Surrogate-model predictions

Q: What does ML-estimated HSE06 give for substitutional Li on the Ce site with the Sn-on-Ce substitution as its nearest neighbour in cubic CeO2?
A: The association energy for Li_Ce(-3) + Sn_Ce(0) → Li_Ce–Sn_Ce(-3) is 0.37 eV.

Task: estimate the surrogate HSE06 result for N on C's site next to Nb on Si's site in 4H-SiC.
Answer: E_B (neutral) 1.91 eV

Q: What does ML-HSE06 give for an I_O substitution next to a silicon vacancy in α-quartz SiO2?
A: The energy lowering upon pairing, I_O(+1) + v_Si(0) → I_O–v_Si(+1) is 7.45 eV.

Task: estimate the ML-HSE06 result for the Li_Ga-Ti_Ga complex in wurtzite GaN.
Answer: binding energy (positive if they attract) (Li_Ga(0) + Ti_Ga(+1) → Li_Ga–Ti_Ga(+1)) 0.36 eV

Task: estimate the ML-estimated HSE06 result for Si on the La sublattice and the Be_La substitutional defect side by side in A-type La2O3.
Answer: binding energy of the pair in charge state +2 0.68 eV

Task: estimate the estimated HSE06 result for a complex of a Mg atom occupying a B site and substitutional Na on the B sublattice in c-BN.
Answer: energy released by the reaction Mg_B(-1) + Na_B(-1) → Mg_B–Na_B(-2) 0.19 eV

Q: What does ML-HSE06 give for a nearest-neighbor pair of substitutional strontium on the zirconium sublattice and germanium replacing a zirconium atom in HfZrO4 in Pc (an ordered alloy)?
A: The charge-neutral pair binding energy is 1.06 eV.

Q: What does ML-HSE06 give for a nearest-neighbor pair of a K interstitial and interstitial Be in cubic Y2O3?
A: The energy released by the reaction Be_i(0) + K_i(-1) → Be_i–K_i(-1) is 0.34 eV.

Task: estimate the estimated HSE06 result for Cd on Al's site next to Mg on Al's site in theta-Al2O3 in C2/m.
Answer: pair binding energy at total charge -2 -0.52 eV

Task: estimate the estimated HSE06 result for a complex of the Zn_Al substitutional defect and Ba on the Al sublattice at nearest-neighbour separation in wurtzite AlN.
Answer: binding energy (positive if they attract) (Ba_Al(+2) + Zn_Al(0) → Ba_Al–Zn_Al(+2)) 0.53 eV

Task: estimate the ML-estimated HSE06 result for Ta on the Ge site next to an extra, interstitial N atom in argutite (GeO2).
Answer: defect-pair binding energy for Ta_Ge(+1) + N_i(+3) → Ta_Ge–N_i(+4) -0.71 eV

Q: What does ML-HSE06 give for a nearest-neighbor pair of Zn at a Si site and Al replacing a Si atom in Si-I?
A: The binding energy for Al_Si(-1) + Zn_Si(+1) → Al_Si–Zn_Si(0) is 1.16 eV.

Q: What does ML-predicted HSE06 give for Ba on W's site next to Re on W's site in bulk 2H-WSe2?
A: The equilibrium binding energy at the conduction band's bottom is 0.81 eV.

Task: estimate the ML-predicted HSE06 result for a complex of Al on the C site and a Ga atom occupying a C site in diamond (C).
Answer: defect-pair binding energy for Al_C(-1) + Ga_C(0) → Al_C–Ga_C(-1) 0.19 eV

Task: estimate the surrogate HSE06 result for the K_Ga substitutional defect immediately neighbouring substitutional N on the As site in zinc-blende GaAs.
Answer: defect-pair binding energy for K_Ga(-2) + N_As(0) → K_Ga–N_As(-2) 1.09 eV

Task: estimate the surrogate HSE06 result for a single Se atom replacing O and substitutional In on the Sc site side by side in cubic Sc2O3.
Answer: binding energy (positive if they attract) (In_Sc(0) + Se_O(+2) → In_Sc–Se_O(+2)) 0.27 eV

Task: estimate the surrogate HSE06 result for a vacancy on the Ti sublattice in the first coordination shell of the Se-on-O substitution in anatase (TiO2).
Answer: binding energy for Se_O(+2) + v_Ti(-1) → Se_O–v_Ti(+1) 3.69 eV

Q: What does ML-estimated HSE06 give for As at a Te site next to a F_i interstitial in zinc-blende CdTe in F-43m?
A: The complex binding energy with E_F at mid-gap is -0.26 eV.

Task: estimate the surrogate HSE06 result for a complex of a S_O substitution and substitutional Sr on the Zr sublattice in monoclinic ZrO2 in P21/c.
Answer: binding energy when E_F lies at mid-gap 0.43 eV

Task: estimate the ML-predicted HSE06 result for La in place of one Be atom next to an extra, interstitial Cu atom in wurtzite BeO.
Answer: fixed-charge binding energy for La_Be(+1) + Cu_i(+1) → La_Be–Cu_i(+2) -0.3 eV

Q: What does surrogate HSE06 give for Mn on Si's site next to interstitial K in zircon-type HfSiO4?
A: The association energy for Mn_Si(+1) + K_i(+1) → Mn_Si–K_i(+2) is 0.02 eV.

Task: estimate the estimated HSE06 result for Y on Ga's site next to a vacancy of O in β-Ga2O3.
Answer: binding energy at E_F = the host's own trapped hole's level 0.21 eV

Task: estimate the estimated HSE06 result for the K_In-Si_In complex in InGaZnO4 in P2/m (an ordered alloy).
Answer: binding energy (positive if they attract) (between neutral defects) 3.22 eV

Q: What does ML-HSE06 give for substitutional Ga on the Sn site immediately neighbouring the Be_Sn substitutional defect in α-SnO in P4/nmm?
A: The binding energy (attraction positive) for Be_Sn(0) + Ga_Sn(0) → Be_Sn–Ga_Sn(0) is 0.2 eV.